Values estimated by a neural network for possibly hypothetical materials (not first-principles results):

| Crystal | Space group | Theory | Remark | Estimated band gap [eV] |
|---|---|---|---|---|
| KGaCl2Br2 | P1 | ML-hybrid DFT (HSE06) | - | 5.35 |
| Ba2NdSbO6 | R-3, No. 148 | ML-hybrid DFT (HSE06) | 4f levels left out | 5.82 |
| BaPtO4 | I4/mcm, No. 140 | ML-GW (G0W0@HSE06) | - | 2.43 |
| RbGaF3 | P4/nmm, No. 129 | ML-hybrid DFT (HSE06) | - | 5.20 |
| Zn5Te4S | I-4, No. 82 | ML-DD-RSH-CAM with spin-orbit coupling | - | 2.41 |
| SrZr3CS5 | P6_3/m, No. 176 | ML-DD-r2SCANH with spin-orbit coupling | - | 1.01 |
| Cr2Ti2O7 | P-1, No. 2 | ML-hybrid DFT (HSE06) | - | 3.38 |
| C12H8N2ScO8P | P-1, No. 2 | ML-hybrid DFT (HSE06) | - | 3.69 |
| Zr2ReO6 | P-1, No. 2 | ML-GW (G0W0@r2SCAN) | - | 1.97 |
| Cs2ZrSnTe4 | P2/c | ML-DD-r2SCANH with spin-orbit coupling | - | 0.98 |
| CsK3(SeH)2I2 | R-3m, No. 166 | ML-hybrid DFT (HSE06) | - | 4.20 |
| AgAlGeTe4 | I-4 | ML-hybrid DFT (HSE06) | - | 1.17 |
| NiAsO3 | C2 | ML-GW (G0W0@HSE06) | - | 4.82 |
| Be4BO4N | R3m | ML-hybrid DFT (HSE06) | - | 8.04 |
| K2NaSbCl6 | P2_1/c, No. 14 | ML-hybrid DFT (HSE06) | - | 4.20 |
| SrAc2Al2SiO9 | I4/mmm, No. 139 | ML-hybrid DFT (HSE06) | - | 5.50 |
| Li6Ca3Ta2O11 | Pmma, No. 51 | ML-hybrid DFT (HSE06) | - | 5.66 |
| Ba2Al3Ga4BO14 | C2/m, No. 12 | ML-DD-r2SCANH with spin-orbit coupling | - | 7.24 |
| RbBi2VO6 | Cc, No. 9 | ML-hybrid DFT (HSE06) | - | 4.04 |
| LiIn5Se8 | P-42m, No. 111 | ML-hybrid DFT (HSE06) | - | 1.66 |
| BaSrBiSbO6 | R3, No. 146 | ML-hybrid DFT (HSE06) | - | 3.14 |
| PBr2H | Pnma, No. 62 | ML-HSE06+D3 | - | 3.59 |
| Na10CaIn8TiTe20 | P2/m, No. 10 | ML-hybrid DFT (HSE06) | - | 0.70 |
| DyYGaAlO6 | P2_1, No. 4 | ML-hybrid DFT (HSE06) | 4f levels left out | 6.85 |
| TlInMoO6 | P321 | ML-hybrid DFT (HSE06) | - | 2.82 |
| Au2O(TeO3)2 | Pba2, No. 32 | ML-GW (G0W0@r2SCAN) | - | 2.94 |
| BaCu2V2O8 | I-42d | an ML model of an optimally tuned hybrid with spin-orbit coupling | - | 3.91 |
| NaRb2BiCl6 | R3, No. 146 | ML-hybrid DFT (HSE06) | - | 4.95 |
| Y3Mn4Fe4ScO16 | P1, No. 1 | ML-evGW0 | - | 1.78 |
| La2PBr2 | P-3m1, No. 164 | ML-hybrid DFT (HSE06) | - | 0.00 |
| HAlF4 | P4/mmm | ML-hybrid DFT (HSE06) | - | 9.96 |
| Ca3La4RuF21 | P1, No. 1 | ML-hybrid DFT (HSE06) | - | 3.27 |